Estimates for ideal, clean interfaces

According to ML-predicted r²SCAN+rVV10, cubic YH₂(111) deposited on cubic Pd(111) has a work of separation of 3.39 J/m^2.

At the ML-predicted r²SCAN+rVV10 level, a film of Bi(0001) on RuO₂(100) (remark: this method has passed no lab check, and failed one on pairs that react) shows a work of separation of 0.76 J/m^2.

According to ML-predicted r²SCAN+rVV10, I41/amd Sn(101) on I-42d AgInS2(101) (remark: this method failed a lab check: work of separation) has a work of separation of 0.73 J/m^2.

At the ML-predicted r²SCAN+rVV10 level, tetragonal Zr₃Ge(100) deposited on cubic YB₁₂(100) shows a work of separation of 4.95 J/m^2.

According to ML-predicted r²SCAN+rVV10, tetragonal MgSiAs₂(101) deposited on tetragonal Ga₂Te₅(121) has a work of separation of 0.7 J/m^2.

At the ML-predicted r²SCAN+rVV10 level, trigonal Sb₂Te(0001) deposited on rhombohedral Ba₃P₂O₈(0001) (remark: this method failed a lab check: work of separation) shows a work of separation of 0.22 J/m^2.

At the ML-predicted r²SCAN+rVV10 level, Cmcm TiSi2(010) on Pnma Sb2S3(100) (remark: this method failed a lab check: work of separation) shows a work of separation of 1.65 J/m^2.

According to ML-predicted r²SCAN+rVV10, Fm-3m ScSb(100) on P6/mmm YCu5(10-10) has a work of separation of 1.7 J/m^2.

At the ML-predicted r²SCAN+rVV10 level, tetragonal TiAl(110) deposited on cubic YPd₃(100) shows a work of separation of 4.87 J/m^2.

At the ML-predicted r²SCAN+rVV10 level, P63/mmc Cd(0001) on C2/m CuAl(10-1) shows a work of separation of 1.61 J/m^2.

According to ML-predicted r²SCAN+rVV10, tetragonal Ti₅Se₄(100) deposited on orthorhombic SrN₆(011) (remark: this method failed a lab check: work of separation) has a work of separation of 0.46 J/m^2.

At the ML-predicted r²SCAN+rVV10 level, cubic Li(111) deposited on trigonal CaMg₂Bi₂(0001) (remark: this method failed a lab check: work of separation) shows a work of separation of 1.24 J/m^2.

At the ML-predicted r²SCAN+rVV10 level, cubic ThN(100) deposited on cubic Fe(110) shows a work of separation of 2.67 J/m^2.

According to ML-predicted r²SCAN+rVV10, F-43m GaAs(100) on I4/m Ba2CaWO6(001) has a work of separation of 1.46 J/m^2.

According to ML-predicted r²SCAN+rVV10, cubic LaPt₂(100) deposited on cubic TbMg(110) has a work of separation of 2.57 J/m^2.

At the ML-predicted r²SCAN+rVV10 level, trigonal Mg₄Ta₂O₉(0001) deposited on rhombohedral Bi₂Te₃(0001) shows a work of separation of 0.41 J/m^2.

According to ML-predicted r²SCAN+rVV10, R-3m B6O(0001) on I-42d CaGeN2(101) has a work of separation of 2.37 J/m^2.

At the ML-predicted r²SCAN+rVV10 level, tetragonal CdGeAs₂(101) deposited on cubic BaSnO₃(110) shows a work of separation of 0.83 J/m^2.

At the ML-predicted r²SCAN+rVV10 level, Co(0001) on LiAlO2(100) (γ-LiAlO2 structure) (remark: this method failed a lab check: a work of adhesion's change between two substrates) shows a work of separation of 0.7 J/m^2.

At the ML-predicted r²SCAN+rVV10 level, I41/amd Sn(100) on I41/a AgTcO4(101) (remark: this method failed a lab check: work of separation) shows a work of separation of 0.78 J/m^2.

At the ML-predicted r²SCAN+rVV10 level, a film of Ru(0001) on CaWO₄(112) (remark: this method failed a lab check: a work of adhesion's change between two substrates) shows a work of separation of 0.94 J/m^2.

According to ML-predicted r²SCAN+rVV10, Pa-3 ZnSe2(110) on Pa-3 MgSe2(110) has a work of separation of 1.44 J/m^2.

At the ML-predicted r²SCAN+rVV10 level, Pm-3m VIr3(110) on R-3m Sb(0001) shows a work of separation of 2.65 J/m^2.

According to ML-predicted r²SCAN+rVV10, a film of Ir(001) on N-terminated Ti₃AlN(111) (remark: this method has passed no lab check, and failed one on pairs that react) has a work of separation of 5.06 J/m^2.